Machine-learning estimates for possibly hypothetical materials

BaSrVO(PO<sub>4</sub>)<sub>2</sub> (P2<sub>1</sub>/c, No. 14)
functional: ML-r²SCAN+U
hole mass: 23.1 m_e

Ba2SeF2 (Fddd)
functional: ML-r²SCAN+rVV10
hole mass: 1.82 m_e

C<sub>18</sub>H<sub>16</sub>MnN<sub>5</sub>O<sub>4</sub> (P-1, No. 2)
functional: ML-r²SCAN+rVV10
hole mass: 19.6 m_e

La<sub>2</sub>Sb<sub>2</sub>O<sub>7</sub> (P1, No. 1)
functional: ML-r²SCAN
hole mass: 2.75 m_e